Surrogate-model predictions

{"compound": "m-hafnium oxide", "system": "substitutional Nb on the Hf site neighboring substitutional Nb on the Hf site", "method": "ML-estimated hybrid DFT (HSE06)", "pairing energy for Nb_{Hf} (q = -1) + Nb_{Hf} (q = 0) → (Nb_{Hf}–Nb_{Hf}) (q = -1) (> 0 is attractive) [eV]": 0.2}